- Fe2Te2O9 [R-3c]: ML-r2SCAN energy of formation -1.26 eV per atom
- Y4Ni3Sn4 [R3]: ML-r2SCAN energy of formation -0.67 eV per atom